# Neural-network predictions for known or invented materials

Compound & Functional & Specific mass [g/cc] \\
\hline
Si18Te31Se51 glass & an ML model of a learned potential & 4.14 \\
amorphous Si65Sr24Sc7Mo4 oxide & an ML model of a learned potential & 2.99 \\
Ge29As9Se30S32 glass & an ML model of a learned potential & 3.47 \\
77.3SiO2·16.6Al2O3·6.1Sc2O3 glass & an ML model of a learned potential & 2.44 \\
41.8Al2O3·35.5SrO·22.7SiO2 glass & an ML model of a learned potential & 3.21 \\
amorphous Sb16Ge18Si12Te54 & an ML model of a learned potential & 5.19 \\
Sc0.41Mg0.27Al0.21Ti0.11O0.947N0.316 glass & an ML model of a learned potential & 3.52 \\
Ge18Sb16Se63S3 glass & an ML model of a learned potential & 4.42 \\
30.7Ta2O5·41.8SiO2·27.5TiO2 glass & an ML model of a learned potential & 4.74 \\
SiTiON glass (29.9 at.% Si, 4.5 at.% Ti, 59.8 at.% O and 5.9 at.% N) & an ML model of a learned potential & 2.36 \\
Ge11As4Sb21Te64 glass & an ML model of a learned potential & 5.77 \\
Al0.5Y0.31La0.19O1.036N0.309 glass & an ML model of a learned potential & 4.48 \\
amorphous Si88Sr12 oxynitride with 12% N & an ML model of a learned potential & 2.63 \\
Ge33Si30Te28Se9 glass & an ML model of a learned potential & 4.45 \\
48.5SiO2·22Y2O3·21.2Sc2O3·8.3Ta2O5 glass & an ML model of a learned potential & 4.36 \\
89Ga2O3·11Al2O3 glass & an ML model of a learned potential & 4.15 \\
Ta0.61Mg0.31Sc0.08O1.303N0.434 glass & an ML model of a learned potential & 6.09 \\
Si32As19Se16S33 glass & an ML model of a learned potential & 2.54 \\
Ga5Si21Te74 glass & an ML model of a learned potential & 4.70 \\
70SiO2·22MgO·8TiO2 glass & an ML model of a learned potential & 2.39 \\
La0.65Si0.35O1.26N0.277 glass & an ML model of a learned potential & 5.29 \\
amorphous Sb43Sc34Al23 oxynitride with 25% N & an ML model of a learned potential & 4.51 \\
Si0.71Y0.17Sc0.12O1.467N0.259 glass & an ML model of a learned potential & 3.05 \\
Si9As55S36 glass & an ML model of a learned potential & 3.28 \\